Surrogate-model predictions

monoclinic HfO2 (space group P21/c), Si at a site normally held by Hf directly beside Fe at a site normally held by Hf by ML-predicted HSE06 -> pair binding energy at total charge -4 -0.45 eV